Machine-learning estimates, not calculations

fcc Rh(111) on top of orthorhombic Sr2PdO3(001) by surrogate r2SCAN+rVV10 (remark: this method failed a lab check: work of separation) => work of separation 1.1 J/m²
monoclinic YTaO4(010) on top of rhombohedral NaErS2(0001) by surrogate r2SCAN+rVV10 => work of separation 0.4 J/m²
CuAu(101)–rhombohedral trifluoride-type AlF3(01−12) interface by surrogate r2SCAN+rVV10 (remark: this method failed a lab check: a work of adhesion's change between two substrates) => work of separation 0.4 J/m²
PbFCl-type CaHBr(001) on top of orthorhombic Bi2GeO5(110) by surrogate r2SCAN+rVV10 => work of separation 0.2 J/m²
P-3m1 TiTe2(0001) on Fm-3m Ni(100) by surrogate r2SCAN+rVV10 => work of separation 1.7 J/m²
cubic ScAl3(100) on top of antiperovskite Ti3InN(100) by surrogate r2SCAN+rVV10 => work of separation 3.7 J/m²
cubic RuAl(110) on top of B2 TiTc(100) by surrogate r2SCAN+rVV10 => work of separation 4.6 J/m²
B2 YAg(100) on top of orthorhombic Hf3AlN(021) by surrogate r2SCAN+rVV10 => work of separation 2.9 J/m²